Estimated by a model fitted to DFT

| Crystal | Symmetry | Case | Functional | Remark | Result |
|---|---|---|---|---|---|
| rutile SnO2 | - | defect pair of carbon at the tin position and sodium at the tin position | ML-estimated DFT-HSE06 | shallow levels aren't counted | (2+/+) double donor level above the valence band 0.15 eV |
| HfZrO4 | Pc, monoclinic | defect pair of germanium at the zirconium position and the zirconium vacancy, ordered alloy phase | estimated DFT-HSE06 | - | binding energy E_b for (Ge_Zr–V_Zr)^{6-} from Ge_Zr^{2-} + V_Zr^{4-} (isolated defects minus complex) -0.65 eV |
| θ-Al2O3 | - | defect pair of iron at the aluminum position and gallium at the aluminum position | surrogate DFT-HSE06 | - | binding energy E_b for E_F at the VBM (isolated defects minus complex) -0.08 eV |
| beta-Si3N4 | P63/m | Si on N's site next to interstitial Mn | ML-estimated DFT-HSE06 | shallow levels aren't counted | (0/−) acceptor level above the valence band 4.53 eV |
| Si | - | vacancy-assisted diffusion of substitutional magnesium on silicon sites, 2+ charge state | ML-DFT-r2SCAN | - | migration barrier 1.56 eV |
| 4H-SiC | P63mc | vanadium (V, which isn't a vacancy) on C's site next to interstitial F | ML-DFT-HSE06 | - | binding energy E_b for (vanadium_C–F_i)^{2+} from vanadium_C^{+} + F_i^{+} (isolated defects minus complex) 1.15 eV |
| monoclinic ZrO2 | P2_1/c, monoclinic | defect pair of silicon at the zirconium position and tin at the zirconium position | ML-predicted DFT-HSE06 | - | binding energy E_b for (Si_Zr–Sn_Zr)^{+} from Si_Zr^{+} + Sn_Zr^{0} (isolated defects minus complex) 0.31 eV |
| GaAs | - | defect pair of tellurium at the arsenic position and a copper interstitial | ML-DFT-HSE06 | - | binding energy E_b for E_F at the CBM (isolated defects minus complex) 0.54 eV |